Task: estimate the ML-r2SCAN + spin-orbit coupling result for CdCuSi2TeAs5 (space group No. 14).
Answer: spin splitting ΔE_VB 0.00 meV